Estimates, from a fitted model

Columns: ML-estimated in-plane lattice constant [Å]; ML-estimated atomic volume Ω [Å³]; ML-estimated thermal conductivity [W/(m K)]; ML-estimated Debye temperature [kelvin]
Na0.99Pb0.36Ni0.64O2 (space group R-3m), 3.774 11.26 3.35 410
LaSiBiO5 (space group #144), 8.00 14.01 1.87 371
Cs2GeI3Br3 (space group Fm-3m), 10.85 38.9 0.396 111
NdZnO2 (space group #123), 3.768 14.36 2.74 345
RbBaBr3 (space group #127), 7.21 38.9 0.70 141
SrMo6Te8 (space group R-3), 10.48 25.3 1.50 191
Sc0.92Ho0.08Rh3 (space group Pm-3m), 4.014 14.99 37.4 366
CePt3B0.81Si0.19 (space group P4mm), 4.152 16.31 13.3 235